Estimates, from a fitted model

For each compound: ML-estimated formation enthalpy [eV per atom]; ML-estimated Debye temperature [kelvin]
SrMg(SiO3)2 -3.33 592
Mn3Nb2O8 -2.54 462
Zn2N 0.02 364
Ta2PbO6 [R3m, no. 160] -2.70 364
K3Ca4Sb5As4O28 -2.09 379
K2H2SeO5 -1.42 268
V3Ru2 -0.29 444
TiCu2Si -0.38 401
Na3GaH6 [P2_1/c, no. 14] -0.17 375
Nd2CuSnO6 -2.67 401
Rb0.12Cs1.88TiBr6 -1.76 125
GdSN2 -1.04 352
P3Pt2 -0.56 346
Cs3Al2H9 -0.34 195
FeY2S4 -1.83 309
Sr3N19S2 0.00 319
Hf5Al3Kr -0.53 293
La9Tb3ReSb5O12 -2.92 257
BeInCl5 -1.46 176
chlorine monofluoride -0.50 167
Mg2TaN3 -1.32 544
Ba3Si -0.29 123
MgN2 -0.31 573
SnTe3 -0.17 149